Estimates for ideal, clean interfaces

Formula  Functional  Work of interfacial separation [J m-2]
tetragonal Pd4S(001)/orthorhombic NiGe(011) junction  ML-estimated r2SCAN+rVV10  3.53
tetragonal HfO2(001)/orthorhombic BiInO3(110) junction  ML-estimated r2SCAN+rVV10  1.05